Surrogate-model predictions

[ML-r2SCAN+rVV10] Pd2B(110)/Ir(111): work of separation = 3.45 J m-2
[ML-r2SCAN+rVV10] Ibam SiSe2(010) on Pnma LaYO3(100): work of separation = 0.4 J m-2
[ML-r2SCAN+rVV10] Rb2Te(110)/CaSe(100): work of separation = 0.33 J m-2
[ML-r2SCAN+rVV10] ZrN(100)/TaNi3(001): work of separation = 2.97 J m-2
[ML-r2SCAN+rVV10] Pd3Te2(110)/Ag(111): work of separation = 1.81 J m-2
[ML-r2SCAN+rVV10] AuSn4(001)/FePt(001): work of separation = 2.95 J m-2
[ML-r2SCAN+rVV10] Ir2Si(001)/Li3N(10-10) (remark: this method failed a lab check: work of separation): work of separation = 1.86 J m-2
[ML-r2SCAN+rVV10] Ta5N6(0001)/In(101): work of separation = 2.1 J m-2
[ML-r2SCAN+rVV10] Im-3m Nb(100) on P4/mmm Ba2Nb5O9(001): work of separation = 2.43 J m-2
[ML-r2SCAN+rVV10] PtSn(10-11)/YZn(100): work of separation = 3.67 J m-2
[ML-r2SCAN+rVV10] NiB(110)/CaTi2O4(001): work of separation = 2.01 J m-2
[ML-r2SCAN+rVV10] CoGa3(001)/MoB(001): work of separation = 3.42 J m-2